Rough figures, taken from calculations and perturbed at random

Q: What does approximate hybrid DFT (HSE06) give for Cl migration by the interstitial mechanism in C (space group Fd-3m) (diamond-cubic, charge -1) (remark: The program warned of excitonic_instability at the lowest form or on the highest hop, so an electronic state may not be the lowest; At the highest saddle the closed shell isn't the lowest electronic state; If the spin changes on the way, to 2 unpaired electrons, the barrier in r2SCAN could be as low as 2.56 eV; If the spin changes on the way, to 2 unpaired electrons, the barrier in HSE06 could be as low as 2.89 eV)?
A: The 3D migration energy barrier E_m is 3.04 eV.